# A fitted model's guesses for real and hypothetical materials (not simulated directly)

According to ML-DFT-HSE06, a-Te<sub>0.51</sub>Al<sub>0.38</sub>Sb<sub>0.11</sub> (remark: a learned potential made the glass) has an estimated band gap E<sub>g</sub> excluding band-tail states of 1.91 eV.
At the ML-DFT-r2SCAN level, the (100) surface of MoNb<sub>2</sub>InSe<sub>6</sub> (space group No. 38) shows an electron work function of 4.72 eV.
According to ML-r²SCAN+U, MgGeIr2O6 (space group R3) (at 300 K) has an isotopically pure κ<sub>ph</sub> of 23.6 W/(m K).
At the ML-DFT-r2SCAN level, Zn<sub>5</sub>Ni<sub>3</sub> (space group No. 65) shows an E<sub>f</sub> of -0.20 eV atom⁻¹.
At the ML-DFT-r2SCAN level, Ca3Ta on amorphous HfSiO4 with 7 O/nm² between them (remark: a learned potential made the glass) shows a rigid work of separation of 2.39 J/m^2.
At the ML-DFT-HSE06 level, Mn4SiO10 (space group P42/mnm) shows a high-frequency dielectric constant ε<sub>∞</sub> of 7.07.
According to ML-DFT-r2SCAN, NiAl5 (space group P4/mmm) has a Drude plasma frequency of 6.89 eV.
At the ML-r²SCAN+rVV10 level, the (001) surface of Gd7Cd5 (space group C2/m) shows a surface energy per unit area of 1.07 J/m^2.
According to ML-DFT-r2SCAN, InLaSrO<sub>4</sub> (space group No. 29) has a shear modulus of 51 GPa.
At the ML-DFT-r2SCAN level, a NbAl<sub>3</sub>/AlAs(001) stack shows an interface energy E<sub>int</sub> of 1.36 J/m^2.
According to ML-DFT-r2SCAN, the (11-2) surface of CoThGe<sub>2</sub> (space group No. 11) has an electron work function of 3.89 eV.
At the ML-r²SCAN with HSE06 band edges level, a vacant Ga site (VGa) in Ga<sub>6</sub>Nb<sub>2</sub>Ca<sub>7</sub>Si<sub>4</sub>C<sub>4</sub>O<sub>32</sub> (space group No. 14) (in the growth that favours it most) (remark: further charges may be stable) shows a defect formation energy at mid-gap of 1.91 eV.
According to an ML model of a learned potential, a-Al<sub>0.65</sub>Sr<sub>0.18</sub>Si<sub>0.17</sub>O<sub>1.5</sub> has a density (d) of 3.09 g/cc.
At the ML-DFT-r2SCAN level, a neutral vacant Ag site (VAg) in MoAg<sub>2</sub>I<sub>4</sub>O<sub>14</sub> (space group No. 15) (Ag-rich) shows a formation energy of 1.43 eV.
At the ML-DFT-r2SCAN level, the a-ZrO<sub>2</sub>–Nb<sub>3</sub>Cu interface (remark: a learned potential made the glass; this method failed a lab check) shows an effective metal work function of 3.95 eV.
According to an ML model of a dielectric-dependent hybrid + SOC, the La<sub>0.5</sub>Y<sub>0.5</sub>Al<sub>0.75</sub>Sc<sub>0.25</sub>O<sub>3</sub>/LaLuO<sub>3</sub> heterojunction on PrScO<sub>3</sub>(001) (remark: this method failed a lab check) has a conduction band offset E<sub>c</sub>(second layer) − E<sub>c</sub>(first layer) of 0.44 eV.